Estimates, from a fitted model

For each compound: ML-estimated highest zone-center phonon frequency [cm⁻¹]; ML-estimated melting temperature T_m [K]; ML-estimated total thermal conductivity [W/(m K)]; ML-estimated elastic modulus [gigapascals]
Dy1 K1 O2 | 469, 2223, 5.1, 136
Pr1 Se4 V1 | 324, 1312, 1.2, 49.8
Ga1 H4 Li1 | 1901, 341, 3.4, 18.3
Ca1 La2 O4 | 574, 2290, 2.4, 135
Fe4 In12 Sr1 | 218, 1003, 8, 101
K2TeF6 (Fm-3m) | 542, 805, 1.0, 27.7
Pb$_{2}$MgW$_{0.1}$Te$_{0.9}$O$_{6}$ | 788, 1475, 1.9, 147
As2 Sc6 V1 (P$\bar{6}$2m, no. 189) | 311, 1858, 3.1, 125